compound; symmetry; functional; absorption of a small sphere in water (700 to 1350 nm) [μm²/μm³]
Sr2Pt3AuNb4; P-4m2; ML-r2SCAN; 5.61